Approximate values from a learned model for known or invented materials (not calculations)

compound & space group & functional & remark & highest zone-center phonon [cm-1] \\
\hline
tetragonal strontium nickel rhodium antimonide (Sr2Ni3RhSb4) & P-4m2 & ML-r2SCAN meta-GGA & without LO-TO splitting & 216 \\
In4Ag4Te3Se2S3 & P21212 & ML-HSEsol & without LO-TO splitting & 326 \\
monoclinic scandium platinum tantalum oxide (ScPtTaO6) & C2/c & ML-r2SCAN meta-GGA & without LO-TO splitting & 773 \\
tetragonal strontium copper oxide (SrCu2O2) & I41/amd & ML-PBE0 & without LO-TO splitting & 632 \\